{"formula": "GaSb/In0.4375Ga0.5625As0.125Sb0.875 heterostructure, strained to InAs (110)", "xc": "ML-HSE06 with spin–orbit coupling", "remark": "this method failed a lab check", "hole barrier from the first layer into the second [eV]": -0.1}
{"formula": "AlGaSb (Al content 37.5%)/InGaP (In content 93.75%) heterostructure, strained to InP (001)", "xc": "ML-HSE06 with spin–orbit coupling", "remark": "this method failed a lab check", "hole barrier from the first layer into the second [eV]": 1.1}
{"formula": "Zn0.9375Cd0.0625S0.625Te0.375/Al0.25Ga0.75As0.625Sb0.375 heterostructure, strained to GaAs (001)", "xc": "ML-HSE06 with spin–orbit coupling", "remark": "this method failed a lab check", "hole barrier from the first layer into the second [eV]": -0.9}
{"formula": "InGaAs (In content 93.75%)/InAlAs (In content 31.25%) heterostructure, strained to In0.375Al0.625As (001)", "xc": "ML-HSE06 with spin–orbit coupling", "remark": "this method failed a lab check", "hole barrier from the first layer into the second [eV]": 0.5}
{"formula": "In0.625Al0.0625Ga0.3125As/AlAs0.5625Sb0.4375 on GaAs(001)", "xc": "ML-HSE06 with spin–orbit coupling", "remark": "this method failed a lab check", "hole barrier from the first layer into the second [eV]": 0.0}
{"formula": "GaAsSb (Sb content 43.75%)/Al0.375Ga0.625As0.8125P0.1875 heterostructure, strained to In0.3Ga0.7As (001)", "xc": "ML-HSE06 with spin–orbit coupling", "remark": "this method failed a lab check", "hole barrier from the first layer into the second [eV]": 0.6}
{"formula": "InGaAs (In content 56.25%)/InAlAs (In content 6.25%) heterostructure, strained to InP (001)", "xc": "ML-HSE06 with spin–orbit coupling", "remark": "this method failed a lab check", "hole barrier from the first layer into the second [eV]": 0.4}
{"formula": "AlGaN (Al content 75%)/In0.3125Al0.1875Ga0.5N heterostructure, strained to GaN (10−10)", "xc": "ML-HSE06 with spin–orbit coupling", "remark": "this method failed a lab check", "hole barrier from the first layer into the second [eV]": -0.6}
{"formula": "InGaAs (In content 87.5%)/ZnCdSe (Zn content 18.75%) heterostructure, strained to InP (110)", "xc": "ML-HSE06 with spin–orbit coupling", "remark": "this method failed a lab check", "hole barrier from the first layer into the second [eV]": 0.9}
{"formula": "GaAs/GaAsSb (Sb content 18.75%) heterostructure, strained to In0.75Ga0.25P (001)", "xc": "ML-HSE06 with spin–orbit coupling", "remark": "this method failed a lab check", "hole barrier from the first layer into the second [eV]": -0.1}
{"formula": "AlSb/CdMgTe (Cd content 68.75%) heterostructure, strained to GaAs0.3125Sb0.6875 (001)", "xc": "ML-HSE06 with spin–orbit coupling", "remark": "this method failed a lab check", "hole barrier from the first layer into the second [eV]": 0.5}
{"formula": "InAlN (In content 18.75%)/AlGaN (Al content 31.25%) heterostructure, strained to GaN (0001)", "xc": "ML-HSE06 with spin–orbit coupling", "remark": "this method failed a lab check", "hole barrier from the first layer into the second [eV]": -0.1}
{"formula": "In0.125Al0.6875Ga0.1875N/AlGaN (Al content 81.25%) heterostructure, strained to GaN (10−10)", "xc": "ML-HSE06 with spin–orbit coupling", "remark": "this method failed a lab check", "hole barrier from the first layer into the second [eV]": 0.1}
{"formula": "InAlP (In content 62.5%)/Al0.75Ga0.25As0.75Sb0.25 heterostructure, strained to GaAs (110)", "xc": "ML-HSE06 with spin–orbit coupling", "remark": "this method failed a lab check", "hole barrier from the first layer into the second [eV]": -0.7}
{"formula": "InAsP (P content 68.75%)/InP heterostructure, strained to GaSb (001)", "xc": "ML-HSE06 with spin–orbit coupling", "remark": "this method failed a lab check", "hole barrier from the first layer into the second [eV]": 0.1}
{"formula": "InGaSb (In content 62.5%)/AlSb heterostructure, strained to InP (001)", "xc": "ML-HSE06 with spin–orbit coupling", "remark": "this method failed a lab check", "hole barrier from the first layer into the second [eV]": 0.7}
{"formula": "InAs/GaAsSb (Sb content 56.25%) heterostructure, strained to GaAs (001)", "xc": "ML-HSE06 with spin–orbit coupling", "remark": "this method failed a lab check", "hole barrier from the first layer into the second [eV]": -0.4}
{"formula": "AlSb/In0.1875Ga0.8125As0.25Sb0.75 heterostructure, strained to InAs (001)", "xc": "ML-HSE06 with spin–orbit coupling", "remark": "this method failed a lab check", "hole barrier from the first layer into the second [eV]": -0.3}
{"formula": "CdS0.125Se0.5625Te0.3125/In0.4375Ga0.5625As0.75Sb0.25 on InP(001)", "xc": "ML-HSE06 with spin–orbit coupling", "remark": "this method failed a lab check", "hole barrier from the first layer into the second [eV]": -0.6}
{"formula": "In0.625Al0.375As0.25P0.75/InP heterostructure, strained to In0.555Ga0.445As (001)", "xc": "ML-HSE06 with spin–orbit coupling", "remark": "this method failed a lab check", "hole barrier from the first layer into the second [eV]": 0.0}
{"formula": "In0.3125Ga0.6875As0.75Sb0.25/InGaSb (In content 18.75%) heterostructure, strained to InP (001)", "xc": "ML-HSE06 with spin–orbit coupling", "remark": "this method failed a lab check", "hole barrier from the first layer into the second [eV]": -0.6}
{"formula": "In0.8125Ga0.1875As/Zn0.375Cd0.625S on ZnSe0.875Te0.125(001)", "xc": "ML-HSE06 with spin–orbit coupling", "remark": "this method failed a lab check", "hole barrier from the first layer into the second [eV]": 1.6}
{"formula": "InGaAs (In content 43.75%)/Al0.75Ga0.25As0.375Sb0.625 heterostructure, strained to GaAs (001)", "xc": "ML-HSE06 with spin–orbit coupling", "remark": "this method failed a lab check", "hole barrier from the first layer into the second [eV]": -0.3}
{"formula": "InGaAs (In content 43.75%)/In0.0625Al0.8125Ga0.125P heterostructure, strained to GaP (001)", "xc": "ML-HSE06 with spin–orbit coupling", "remark": "this method failed a lab check", "hole barrier from the first layer into the second [eV]": 1.3}
{"formula": "InGaSb (In content 6.25%)/Zn0.1875Cd0.5Mg0.3125S0.4375Se0.5625 heterostructure, strained to InP (001)", "xc": "ML-HSE06 with spin–orbit coupling", "remark": "this method failed a lab check", "hole barrier from the first layer into the second [eV]": 2.2}
{"formula": "GaN/In0.1875Al0.5Ga0.3125N heterostructure, strained to Al0.0625Ga0.9375N (0001)", "xc": "ML-HSE06 with spin–orbit coupling", "remark": "this method failed a lab check", "hole barrier from the first layer into the second [eV]": 0.1}
{"formula": "Al0.8125Ga0.1875As0.4375P0.5625/InAlP (In content 62.5%) heterostructure, strained to Al0.375Ga0.625P (001)", "xc": "ML-HSE06 with spin–orbit coupling", "remark": "this method failed a lab check", "hole barrier from the first layer into the second [eV]": -0.2}
{"formula": "In0.5Al0.125Ga0.375As/InGaSb (In content 6.25%) heterostructure, strained to InP (001)", "xc": "ML-HSE06 with spin–orbit coupling", "remark": "this method failed a lab check", "hole barrier from the first layer into the second [eV]": -0.9}
{"formula": "InAlSb (In content 18.75%)/AlGaSb (Al content 18.75%) heterostructure, strained to InP (110)", "xc": "ML-HSE06 with spin–orbit coupling", "remark": "this method failed a lab check", "hole barrier from the first layer into the second [eV]": -0.2}
{"formula": "In0.125Al0.3125Ga0.5625N/In0.375Al0.1875Ga0.4375N heterostructure, strained to Mg0.1875Zn0.8125O (0001)", "xc": "ML-HSE06 with spin–orbit coupling", "remark": "this method failed a lab check", "hole barrier from the first layer into the second [eV]": -0.3}
{"formula": "InGaP (In content 75%)/ZnSe heterostructure, strained to AlAs0.6875Sb0.3125 (110)", "xc": "ML-HSE06 with spin–orbit coupling", "remark": "this method failed a lab check", "hole barrier from the first layer into the second [eV]": 0.4}
{"formula": "InAsP (P content 31.25%)/InAlAs (In content 18.75%) heterostructure, strained to InP (001)", "xc": "ML-HSE06 with spin–orbit coupling", "remark": "this method failed a lab check", "hole barrier from the first layer into the second [eV]": 0.3}